About these data: all values are estimated by a machine-learned model of the named method and are neither calculated nor measured. Some random noise has been added.

Estimated best-site segregation energy (interface minus semiconductor interior) for an extra Al atom between lattice sites at the interface of PdCoO2 on Si(111) (remark: an idealized interface) (surrogate r2SCAN): about -3.7 eV.
Estimated interface segregation energy (referenced to the dopant inside the semiconductor, negative if the best interface site attracts it) for P on the Si sublattice at the buried interface of Pd2B-covered Si(001) (remark: an idealized interface) (surrogate r2SCAN): -0.5 eV.
For the Bi_Si substitutional defect at the SiGe(001) face beneath a layer of amorphous Dy2O3 (remark: an idealized interface; a learned potential made the glass), the bulk-to-interface segregation energy at the surrogate r2SCAN level of theory is -0.2 eV.
For the ErS/Si(111) heterointerface hosting a single Ni interstitial (remark: an idealized interface), the interface segregation energy (referenced to the dopant inside the semiconductor, negative if the best interface site attracts it) at the surrogate r2SCAN level of theory is -0.7 eV.
Estimated segregation energy (best interface site versus semiconductor bulk, negative values favour pile-up) for interstitial Li at the Bi/Ge(111) interface (remark: an idealized interface) (surrogate r2SCAN): -0.69 eV.
Next is one Zr atom in an interstitial position placed at the ScPd2Ga-on-Si(001) interface (remark: an idealized interface), where surrogate r2SCAN puts the interfacial dopant segregation energy at about -2.1 eV.
The table lists the surrogate r2SCAN solute segregation energy (energy with the dopant at its preferred interface site less that with it in the semiconductor) for a single Al interstitial at an interface site in the WSi2 (MoSi2 type)/Si(001) stack (remark: an idealized interface) as about -2.2 eV.
For the Co_i defect at the interface of Si(001) with an overlayer of BaSi6 (remark: an idealized interface), we find the surrogate r2SCAN interfacial segregation energy to be about -0.9 eV.
With exchange and correlation described by surrogate r2SCAN, the bulk-to-interface segregation energy for Se occupying one Si site placed at the Hf2Cu (relaxed from COD 1524980)-on-Si(110) interface (remark: an idealized interface) is -1.99 eV.
The entry for an interstitial Ag atom at an interface site in the Sn (white tin)/Si(110) stack (remark: an idealized interface) records the surrogate r2SCAN segregation energy per atom (most stable interface position minus a position inside the semiconductor) as -2.5 eV.
Checked the surrogate r2SCAN segregation energy (dopant energy at the best interface site minus that inside the semiconductor) for one Pt atom in an interstitial position at the boundary between Si(001) and a film of NiAs2 (relaxed from COD 9012572) (remark: an idealized interface) and got -1.7 eV.
With exchange and correlation described by surrogate r2SCAN, the interface segregation energy for the In_Si substitutional defect at the interface between Zn and Si(001) (remark: an idealized interface) is about -1.9 eV.
The short answer is that the surrogate r2SCAN interfacial segregation energy (energy at the preferred interface site, taking the semiconductor interior as zero) for the Ge-on-Si substitution where BeAu meets Si(111) (remark: an idealized interface) is 0.1 eV.
For the Se-on-Si substitution at the interface of W5Si3 on Si(111) (remark: an idealized interface), the surrogate r2SCAN interface segregation energy (lowest-energy interface site minus semiconductor bulk site) is -2.1 eV.
Property: dopant segregation energy (positive if the dopant prefers the semiconductor interior to every interface site); system: Nb at an interstitial site at the interface between Eu and Si(001) (remark: an idealized interface); surrogate r2SCAN value: -4.2 eV.
Turning to substitutional B at an interface site in the Ru/Si(110) stack (remark: an idealized interface), the surrogate r2SCAN segregation energy (final minus initial energy as the dopant leaves the semiconductor interior for the best interface site) amounts to -0.93 eV.
For substitutional Be on the Si site at the plane of contact between Pt and SiGe(110) (remark: an idealized interface), the segregation energy (dopant energy at the best interface site minus that inside the semiconductor) expected from surrogate r2SCAN is -1.0 eV.
